## monolayer WSe2 on ZrSiTe
ML-r2SCAN+rVV10 with HSE06 band edges results
remark: this method failed a lab check
n-type Schottky barrier height: 1.43 eV